mercury gallium selenide (HgGa$_{2}$Se$_{4}$) (I$\bar{4}$, tetragonal) | ML-r2SCAN | largest shear thickness coupling k2 2.2 %
BaZnIn$_{4}$Te$_{4}$Se$_{4}$ (I$\bar{4}$2m, tetragonal) | ML-r2SCAN+rVV10 and r2SCAN | largest shear thickness coupling k2 1.7 %
RhInS$_{3}$ (Pna2$_{1}$, orthorhombic) | ML-r2SCAN | largest shear thickness coupling k2 1.6 %
MgCoAs$_{2}$O$_{7}$ (P1, triclinic) | ML-r2SCAN+U and HSE06 | largest shear thickness coupling k2 4.9 %
BeIn$_{2}$Te$_{2}$S$_{2}$ (C2, monoclinic) | ML-r2SCAN+rVV10 and r2SCAN | largest shear thickness coupling k2 1.7 %
ZnGeSb$_{2}$ (I$\bar{4}$2d, tetragonal) | ML-r2SCAN | largest shear thickness coupling k2 0.3 %
Sc$_{3}$GaO$_{6}$ (Cmc2$_{1}$, orthorhombic) | ML-r2SCAN | largest shear thickness coupling k2 2.5 %
Gd3FeHgS7 (P63) | ML-r2SCAN and HSE06 | largest shear thickness coupling k2 3.3 %
CeSiBO5 (P31) | ML-r2SCAN+U and HSE06 | largest shear thickness coupling k2 0.8 %
tetragonal ScTaSi2O8 (I-4m2) | ML-r2SCAN | largest shear thickness coupling k2 1.5 %
ordered Ga$_{0.25}$Al$_{0.75}$P (P$\bar{4}$3m, cubic) | ML-r2SCAN | largest shear thickness coupling k2 0.0 %
Ge$_{3}$O$_{4}$(AsO$_{4}$) (P$\bar{4}$, tetragonal) | ML-r2SCAN+rVV10 and r2SCAN | largest shear thickness coupling k2 6.1 %
Al5As3Se3 (Pmm2) | ML-r2SCAN | largest shear thickness coupling k2 1.0 %
NaH$_{2}$AsO$_{4}$ (Pna2$_{1}$, orthorhombic) | ML-r2SCAN | largest shear thickness coupling k2 4.3 %
LuMgCuAs$_{2}$ (P3m1, trigonal) | ML-r2SCAN+rVV10 and r2SCAN | largest shear thickness coupling k2 12.5 %
CuAuIn$_{2}$S$_{4}$ (Fmm2, orthorhombic) | ML-r2SCAN+rVV10 and r2SCAN | largest shear thickness coupling k2 3.7 %
Bi$_{5}$Sc$_{11}$O$_{24}$ (P1, triclinic) | ML-r2SCAN | largest shear thickness coupling k2 5.8 %
SrScCuFeO5 (P4mm) | ML-r2SCAN+U and HSE06 | largest shear thickness coupling k2 11.2 %
BeSi$_{2}$B$_{2}$ (P6$_{3}$mc, hexagonal) | ML-r2SCAN | largest shear thickness coupling k2 0.5 %
ordered Sn$_{0.3125}$Si$_{0.6875}$ (P1, triclinic) | ML-r2SCAN | largest shear thickness coupling k2 0.0 %
La(GeO$_{3}$)F (P$\bar{6}$2m, hexagonal) | ML-r2SCAN | largest shear thickness coupling k2 5.3 %
Li$_{2}$In$_{4}$Te$_{2}$S$_{7}$ (Cc, monoclinic) | ML-r2SCAN | largest shear thickness coupling k2 3.5 %
BiAlTeO$_{6}$ (P312, trigonal) | ML-r2SCAN | largest shear thickness coupling k2 0.8 %
Gd$_{2}$La$_{2}$O$_{7}$ (P4$_{1}$2$_{1}$2, tetragonal) | ML-r2SCAN and HSE06 | largest shear thickness coupling k2 0.0 %
HgFeS$_{2}$ (P$\bar{4}$m2, tetragonal) | ML-r2SCAN+U+rVV10 and HSE06 | largest shear thickness coupling k2 6.3 %
Y6Al2SiSe14 (P3) | ML-r2SCAN | largest shear thickness coupling k2 25.7 %
MgCd$_{2}$ZnS$_{4}$ (I$\bar{4}$, tetragonal) | ML-r2SCAN+rVV10 and r2SCAN | largest shear thickness coupling k2 3.9 %
orthorhombic Sr2NdCu2GaO7 (Ima2) | ML-r2SCAN and HSE06 | largest shear thickness coupling k2 1.4 %
gadolinium pyrogermanate (Gd$_{2}$Ge$_{2}$O$_{7}$) (P4$_{1}$2$_{1}$2, tetragonal) | ML-r2SCAN and HSE06 | largest shear thickness coupling k2 0.0 %
ZnAl2Te3S (P1) | ML-r2SCAN+rVV10 and r2SCAN | largest shear thickness coupling k2 0.4 %
V3Fe5Mo3O24 (P42nm) | ML-r2SCAN+U and HSE06 | largest shear thickness coupling k2 0.9 %
Al$_{10}$Si$_{2}$O$_{19}$ (Pm, monoclinic) | ML-r2SCAN | largest shear thickness coupling k2 2.3 %